Machine-learning estimates, not calculations

| formula | method | remark | ideal work of separation [J m⁻²] |
|---|---|---|---|
| ε-TaN-structured TaN(10−11)–Ca(001) interface | surrogate r2SCAN+rVV10 | this method has passed no lab check, and failed one on pairs that react | 2.21 |
| ZrCoBi(100) [F-43m]/Ba3In2O6(001) [I4/mmm] junction | surrogate r2SCAN+rVV10 | - | 1.52 |